Approximate values from a learned model for materials that may not exist (not simulated directly):

We ran ML-r2SCAN on amorphous S66Ti26Al8 oxide (remark: a learned potential made the glass) and found that its predicted band gap (tail states included) is 2.67 eV.
When melt-quenched amorphous Ta$_2$O$_5$-Al$_2$O$_3$-La$_2$O$_3$-SiO$_2$ (28.7 mol% Al$_2$O$_3$, 18.5 mol% La$_2$O$_3$ and 14.8 mol% SiO$_2$, balance Ta$_2$O$_5$) is calculated with ML-HSE06 (remark: a learned potential made the glass), the predicted band gap (tail states included) is 5.12 eV.
We ran ML-r2SCAN+D3 on amorphous As38Sb8Se32Te22 (remark: a learned potential made the glass) and found that its predicted band gap (tail states excluded) is 1.31 eV.
We ran ML-r2SCAN on amorphous Se36La34Ta23Ti7 oxide (remark: a learned potential made the glass) and found that its predicted band gap (tail states included) is 3.34 eV.
We ran ML-r2SCAN on melt-quenched amorphous La$_2$O$_3$-Al$_2$O$_3$-SiO$_2$-Ta$_2$O$_5$ (29.8 mol% La$_2$O$_3$, 23.1 mol% Al$_2$O$_3$ and 12.4 mol% Ta$_2$O$_5$, balance SiO$_2$) (remark: a learned potential made the glass) and found that its predicted band gap (tail states included) is 4.28 eV.
We ran ML-r2SCAN on melt-quenched amorphous Al$_2$O$_3$-Y$_2$O$_3$-SiO$_2$ (27.6 mol% SiO$_2$ and 25.9 mol% Y$_2$O$_3$, balance Al$_2$O$_3$) (remark: a learned potential made the glass) and found that its predicted band gap (tail states included) is 4.39 eV.
When melt-quenched amorphous Se$_{32}$S$_{27}$Sb$_{23}$Ga$_{18}$ is calculated with ML-HSE06 (remark: a learned potential made the glass), the predicted band gap (tail states excluded) is 2.12 eV.
When amorphous Si74Al26 oxynitride with 22% N is calculated with ML-r2SCAN (remark: a learned potential made the glass), the predicted band gap (tail states included) is 3.95 eV.
We ran ML-r2SCAN on melt-quenched amorphous Si$_{0.47}$Al$_{0.42}$La$_{0.11}$O$_{1.37}$N$_{0.24}$ (remark: a learned potential made the glass) and found that its predicted band gap (tail states included) is 3.50 eV.
When melt-quenched amorphous Se$_{61}$Sb$_{26}$Ge$_{13}$ is calculated with ML-r2SCAN+D3 (remark: a learned potential made the glass), the predicted band gap (tail states excluded) is 1.65 eV.
When melt-quenched amorphous Al$_{0.45}$Si$_{0.36}$La$_{0.19}$O$_{0.95}$N$_{0.49}$ is calculated with ML-r2SCAN (remark: a learned potential made the glass), the predicted band gap (tail states included) is 3.12 eV.
We ran ML-HSE06 on amorphous Se90La10 oxide (remark: a learned potential made the glass) and found that its predicted band gap (tail states included) is 4.31 eV.
We ran ML-HSE06 on melt-quenched amorphous Si$_{0.84}$Ta$_{0.16}$O$_{1.46}$N$_{0.41}$ (remark: a learned potential made the glass) and found that its predicted band gap (tail states included) is 3.55 eV.
We ran ML-r2SCAN on melt-quenched amorphous Si$_{0.77}$Ti$_{0.23}$O$_2$ (remark: a learned potential made the glass) and found that its predicted band gap (tail states included) is 3.70 eV.
When amorphous Sb16Si7Se77 is calculated with ML-HSE06 (remark: a learned potential made the glass), the predicted band gap (tail states excluded) is 1.79 eV.
We ran ML-HSE06 on melt-quenched amorphous As$_{72}$S$_{28}$ (remark: a learned potential made the glass) and found that its predicted band gap (tail states excluded) is 1.95 eV.
We ran ML-r2SCAN on melt-quenched amorphous Ta$_2$O$_5$-SiO$_2$ (47.1 mol% Ta$_2$O$_5$, balance SiO$_2$) (remark: a learned potential made the glass) and found that its predicted band gap (tail states included) is 3.85 eV.
We ran ML-r2SCAN on amorphous Y67Sb28Ti5 oxide (remark: a learned potential made the glass) and found that its predicted band gap (tail states included) is 3.47 eV.
We ran ML-r2SCAN+D3 on melt-quenched amorphous Se$_{35}$Te$_{34}$Sb$_{19}$Si$_{12}$ (remark: a learned potential made the glass) and found that its predicted band gap (tail states excluded) is 1.36 eV.
We ran ML-r2SCAN+D3 on amorphous Si14Sn21As10Te50Se5 (remark: a learned potential made the glass) and found that its predicted band gap (tail states excluded) is 1.17 eV.
When amorphous As67Mg27Y6 oxide is calculated with ML-r2SCAN (remark: a learned potential made the glass), the predicted band gap (tail states included) is 3.41 eV.
When melt-quenched amorphous Se$_{38}$S$_{34}$As$_{19}$Ge$_9$ is calculated with ML-HSE06 (remark: a learned potential made the glass), the predicted band gap (tail states excluded) is 2.57 eV.
We ran ML-HSE06 on melt-quenched amorphous As$_{53}$Te$_{30}$Ga$_{17}$ (remark: a learned potential made the glass) and found that its predicted band gap (tail states excluded) is 1.52 eV.
We ran ML-HSE06 on melt-quenched amorphous Ge$_{51}$Se$_{29}$Sb$_{12}$As$_8$ (remark: a learned potential made the glass) and found that its predicted band gap (tail states excluded) is 1.48 eV.